Surrogate-model predictions

Within surrogate DFT-HSE06, a boron substitutional on gallium paired with a strontium substitutional on gallium in 3C-GaP is found to have a binding energy (neutral defects, positive if bound) of 0.63 eV.
A palladium substitutional on silicon paired with a sulfur substitutional on carbon in 4H-SiC in P63mc was studied in ML-estimated DFT-HSE06, where its binding energy (Pd_Si[2-] + S_C[+] ⇌ (Pd_Si–S_C)[-], positive if bound) equals 2.23 eV.
Within surrogate DFT-HSE06, interstitial Cl next to interstitial vanadium (V, which isn't a vacancy) in C in Fd-3m is found to have a binding energy (neutral defects, positive if bound) of 3.26 eV.
Ni migration by the vacancy mechanism in HfO2 in Pca21 (polar orthorhombic, on Hf's site, paired with a vacancy of Hf, charge +2) was studied in estimated DFT-r2SCAN, where its migration barrier equals 2.82 eV.
Within ML-DFT-HSE06, Al on Ti's site next to Hf on Ti's site in anatase TiO2 in I41/amd is found to have a binding energy (Al_Ti[-] + Hf_Ti[0] ⇌ (Al_Ti–Hf_Ti)[-], positive if bound) of -0.01 eV.
Within surrogate DFT-HSE06, a nitrogen substitutional on oxygen paired with an oxygen self-interstitial in alpha-quartz SiO2 (remark: shallow levels aren't counted) is found to have a transition level ε(3-/-) measured down from the CBM of 1.68 eV.
Within surrogate DFT-HSE06, S on O's site next to Sn on Zn's site in InGaZnO4 in P2/m (an ordered alloy) (remark: shallow levels aren't counted) is found to have a transition level ε(4+/6+) measured from the VBM of 0.05 eV.
A germanium substitutional on zirconium paired with a lithium substitutional on hafnium in ordered Hf0.5Zr0.5O2 in Pc (ordered arrangement of the alloy atoms) was studied in ML-estimated DFT-HSE06, where its binding energy (Ge_Zr[2-] + Li_Hf[3-] ⇌ (Ge_Zr–Li_Hf)[5-], positive if bound) equals -0.5 eV.
Within surrogate DFT-HSE06, a germanium substitutional paired with a titanium substitutional in diamond cubic Si is found to have a binding energy (Ge_Si[0] + Ti_Si[0] ⇌ (Ge_Si–Ti_Si)[0], positive if bound) of 0.08 eV.
F on N's site next to Mo on Ga's site in wurtzite GaN in P63mc was studied in ML-DFT-HSE06 (remark: shallow levels aren't counted), where its transition level ε(3+/4+) measured from the VBM equals 0.65 eV.
Within surrogate DFT-HSE06, a boron substitutional on tungsten paired with a lanthanum substitutional on tungsten in 2H-WSe2 in P63/mmc is found to have a binding energy (B_W[0] + La_W[+] ⇌ (B_W–La_W)[+], positive if bound) of 1.59 eV.
Within ML-predicted DFT-HSE06, a tin substitutional on aluminum paired with a tin substitutional on aluminum in α-Al2O3 is found to have a binding energy (neutral defects, positive if bound) of 1.2 eV.
An aluminum substitutional on molybdenum paired with a nitrogen substitutional on sulfur in 2H-MoS2 in P63/mmc was studied in ML-predicted DFT-HSE06 (remark: shallow levels aren't counted), where its transition level ε(-/0) measured from the VBM equals 0.15 eV.
Migration of the tin interstitial in zircon-type ZrSiO4 in I41/amd (q=+2) was studied in estimated DFT-r2SCAN, where its migration barrier equals 0.62 eV.
Within ML-predicted DFT-HSE06, oxygen-vacancy-assisted migration of oxygen-site bromine in wurtzite ZnO in P63mc (q=+3) is found to have a migration barrier of 1.71 eV.
Within surrogate DFT-HSE06, a nitrogen substitutional on arsenic paired with an yttrium substitutional on boron in cubic BAs (remark: shallow levels aren't counted) is found to have a transition level ε(-/0) measured down from the CBM of 0.25 eV.
Migration of the lutetium interstitial in tetragonal ZrO2 in P42/nmc (q=+3) was studied in surrogate DFT-r2SCAN, where its migration barrier equals 2.47 eV.
Within ML-DFT-HSE06, a barium substitutional on aluminum paired with a beryllium substitutional on aluminum in zincblende AlAs in F-43m is found to have a binding energy (neutral defects, positive if bound) of 1.24 eV.
Within estimated DFT-HSE06, a zinc substitutional on silicon paired with the manganese interstitial in zincblende Si0.5Ge0.5 (ordered arrangement of the alloy atoms) (remark: shallow levels aren't counted) is found to have a transition level ε(-/0) measured from the VBM of 0.76 eV.
Within ML-estimated DFT-HSE06, a lutetium substitutional on yttrium paired with a titanium substitutional on yttrium in cubic Y2O3 (remark: shallow levels aren't counted) is found to have a transition level ε(0/+) measured from the VBM of 3.77 eV.
Ta on Zn's site next to interstitial Na in zinc-blende ZnS in F-43m was studied in surrogate DFT-HSE06 (remark: shallow levels aren't counted), where its transition level ε(+/2+) measured from the VBM equals 2.37 eV.
A tellurium substitutional paired with the fluorine interstitial in diamond-cubic Ge was studied in ML-predicted DFT-HSE06, where its binding energy (neutral defects, positive if bound) equals 1.54 eV.
Within ML-predicted DFT-HSE06, As on Ga's site next to W on Ga's site in zinc-blende GaAs in F-43m is found to have a binding energy (As_Ga[+] + W_Ga[+] ⇌ (As_Ga–W_Ga)[2+], positive if bound) of 0.03 eV.
Within surrogate DFT-HSE06, migration of the gallium interstitial in bixbyite In2O3 in Ia-3 (q=+3) is found to have a migration barrier of 1.06 eV.